A machine-learned model estimated all of the following values to approximate the stated functional; they are not calculations or measurements. Some random noise has been added.

The surrogate HSE06 hybrid DFT binding energy (cost of moving the two defects far apart, all species neutral) for P at a site normally held by Se in the first coordination shell of a single Sr atom replacing W in ML WSe₂ is about 0.54 eV.
Method: surrogate HSE06 hybrid DFT; property: binding energy (positive if they attract) (between neutral defects); structure: the Nb_i–P_O center in rutile (titania); value: about 2.1 eV.
Based on surrogate HSE06 hybrid DFT, the pairing energy for neutral defects (energy released on pairing) for interstitial Cl next to interstitial N in zinc-blende ZnS (F-43m) is estimated at 2.3 eV.
Entry for Au(W)–Fe(i) in 2H-tungsten diselenide: surrogate HSE06 hybrid DFT pair binding energy (energy released on pairing) for neutral defects = 2.0 eV.
The surrogate HSE06 hybrid DFT number for the neutral-pair binding energy (positive when the pair is more stable than its separate neutral parts) of ML WSe₂ with P substituting for Se sitting right next to S on the Se sublattice is about 0.7 eV.
The surrogate HSE06 hybrid DFT functional places the binding energy Eb (neutral pair from neutral constituents, positive means attraction) for a defect pair of an interstitial Sc atom and substitutional Pd on the Zn site in cubic zinc telluride at about 2.0 eV.
The surrogate HSE06 hybrid DFT binding energy (positive if they attract) (between neutral defects) for a defect pair of a missing Sc atom and Se on the O site in cubic scandia (#206) is about 4.1 eV.
The surrogate HSE06 hybrid DFT functional places the neutral-state binding energy for the 1NN complex of substitutional Sb on the Mo site with an extra Ni atom on the monolayer in ML MoTe₂ at 1.8 eV.
If surrogate HSE06 hybrid DFT is used for Bi on the Se sublattice directly beside a single N atom replacing Se in ML WSe₂ (remark: all defects neutral), the resulting binding energy is about 0.9 eV.
According to surrogate HSE06 hybrid DFT, the binding energy Eb (neutral pair from neutral constituents, isolated defects minus complex) for the Co-Cu pair (Co_{i}–Cu_{i}) in zinc-blende ZnS equals 0.89 eV.
Surrogate HSE06 hybrid DFT binding energy (positive if they attract) (between neutral defects) for the Cu_La-H_i associate in hexagonal lanthanum(III) oxide (P-3m1): 4.55 eV.
Surrogate HSE06 hybrid DFT puts the pairing energy (energy released on pairing) for neutral pair from neutral constituents for the complex formed by a manganese-for-boron substitution and silver at an interstitial site in h-boron nitride at 1.98 eV.
The surrogate HSE06 hybrid DFT number for the binding energy E$_b$ (positive = bound) for neutral defects of the $\mathrm{Ni_{B}}$–$\mathrm{Pt_{i}}$ complex in hexagonal BN is 1.9 eV.
For the binding energy of the complex (neutral pair from neutral constituents, positive means attraction) for the molybdenum-iron pair (Mo_{i}–Fe_{i}) in cubic ZnS, the surrogate HSE06 hybrid DFT value is 1.9 eV.
The predicted pair binding energy (positive means attraction) for neutral pair from neutral constituents for Ruᵢ–Co_Si in zirconium orthosilicate (I4₁/amd, tetragonal), using surrogate HSE06 hybrid DFT, is 5.1 eV.
